Machine-learning estimates for known or invented materials (not first-principles results)

ML-r2SCAN+rVV10 run on O₂₈H₂₂Ga₄ (space group P-1) finished: estimated smallest direct gap = 1.44 eV
ML-r2SCAN+rVV10 run on HfYO₃ (space group Pnma) finished: estimated smallest direct gap = 0.83 eV
ML-r2SCAN+rVV10 run on CeTl₂SbS₄ (space group P2/m) finished: estimated smallest direct gap = 0.20 eV
ML-r2SCAN+rVV10 run on CsErGeS4 (space group P212121) (remark: 4f levels left out) finished: estimated smallest direct gap = 2.97 eV
ML-r2SCAN+rVV10 run on MoRb₂Se₃ (space group P-1) finished: estimated smallest direct gap = 0.72 eV
ML-DFT-HSE06 run on AlSr₂O₃Br (space group P2₁/c) finished: estimated smallest direct gap = 5.40 eV
ML-r2SCAN+rVV10 run on Cs4K4Mg3Ta2Te4O8 (space group I-42m) finished: estimated smallest direct gap = 2.93 eV
ML-DFT-r2SCAN run on BeAu2SiS4 (space group I222) finished: estimated smallest direct gap = 1.84 eV